These calculated values have been blurred a little, so none is exact.

With exchange and correlation described by approximate HSE06 hybrid DFT, the impurity segregation energy (interface minus bulk GaAs) for interfacial Cd occupying Al or Ga lattice sites in the AlAs/GaAs(001) heterostructure (1.56×10¹⁴ per cm²) is 0.1 eV.
In this work, the pairing energy (B_Al^+ + N_i^2+ -> (B_Al–N_i)^3+, energy released on pairing) for a complex of boron substituting for aluminum and interstitial nitrogen in w-aluminum nitride at the approximate PBE0 level is about 1.4 eV.
If approximate HSE06 hybrid DFT is used for In in place of Ge or Si at the interface of Si on Si0.75Ge0.25(001) (1.66×10¹⁴ per cm²) (remark: the alloy is an ordered stand-in), the resulting energy for Si-site substitution in the Si0.75Ge0.25 interior with respect to the main interfacial site is 0.1 eV.
In the approximate HSE06 hybrid DFT description of Ag on Cd's site next to Cl on Te's site in zinc-blende CdTe (F-43m), the pairing energy (neutral pair from neutral constituents, energy released on pairing) is about 1.28 eV.
Within the approximate HSE06 with spin–orbit coupling approximation, the valence band offset (Al0.75Ga0.25P relative to Al0.25Ga0.75As0.1875P0.8125) for Al0.75Ga0.25P/Al0.25Ga0.75As0.1875P0.8125 on GaP(001) takes the value -0.56 eV.
The approximate r2SCAN meta-GGA value of the impurity segregation energy (interface minus bulk GaAs) for F as an interstitial at the interface of In0.5Ga0.5P on GaAs(001) (1.56×10¹⁴ per cm²) is -0.25 eV.
Within approximate r2SCAN+rVV10 with HSE06 band edges, the valence band offset (GeSe relative to CdPSe3) for the 2D heterostructure CdPSe3/GeSe (remark: this method failed a lab check: barrier for holes) comes to about 1.37 eV.
The conduction band offset (Mo0.75W0.25Te2 relative to PbI2) for the 2D heterostructure MoxW1−xTe2 (x = 0.75)/PbI2, according to approximate r2SCAN+rVV10 with HSE06 band edges, is 0.23 eV.
